Rough figures, taken from calculations and perturbed at random

polar orthorhombic HfO2, C on O's site next to Ta on Hf's site
functional: approximate HSE06
remark: C_O–Ta_Hf(+7) may not be converged; the host may rearrange around C_O(+6); C_O(+6) may not be converged
defect-pair binding energy for C_O(+6) + Ta_Hf(+1) → C_O–Ta_Hf(+7): -1.25 eV